Surrogate-model predictions for materials that may not exist (not first-principles results):

Within ML-r2SCAN+rVV10 and r2SCAN, Cd4Se3Te [Pmn21] is found to have an average ħω_LO of 24 meV.
Within ML-r²SCAN, CaCdSi2P4 [I-4] is found to have an average ħω_LO of 32 meV.
Ba$_{2}$Na$_{4}$Si$_{9}$O$_{22}$ [P$\bar{1}$, #2] was studied in ML-r²SCAN, where its average ħω_LO equals 49 meV.
Within ML-r²SCAN, CaDy$_{6}$Ge$_{7}$O$_{24}$ [P2$_{1}$/m, #11] is found to have an average ħω_LO of 58 meV.
Within ML-r²SCAN, BeTl$_{5}$CdSi$_{2}$As$_{5}$ [I$\bar{4}$, #82] is found to have an average ħω_LO of 12 meV.
Sr$_{2}$IrO$_{5}$ [Pna2$_{1}$, #33] was studied in ML-r²SCAN, where its average ħω_LO equals 49 meV.
Within ML-r²SCAN, BaK$_{2}$Se$_{2}$ [I4$_{1}$/amd, #141] is found to have an average ħω_LO of 20 meV.
ZnIn2F8 [C2/m] was studied in ML-r²SCAN, where its average ħω_LO equals 47 meV.